Surrogate-model predictions

| Crystal | Method | Remark | Work per unit area to separate the interface into two free surfaces [J m⁻²] |
|---|---|---|---|
| cubic Rb2Se (110)/orthorhombic Bi2Al4O9 (010) | ML-predicted r2SCAN+rVV10 | - | 0.7 |
| Pnma IrSi(101) on I-4 BPO4(100) | ML-predicted r2SCAN+rVV10 | this method failed a lab check: work of separation | 0.5 |
| Pm-3m FeCo(110) on F-43m AlSb(100) | ML-predicted r2SCAN+rVV10 | this method failed a lab check: work of separation | 2.1 |
| tetragonal Cu2ZnGeS4 (110)/cubic Cu2O (110) | ML-predicted r2SCAN+rVV10 | - | 1.3 |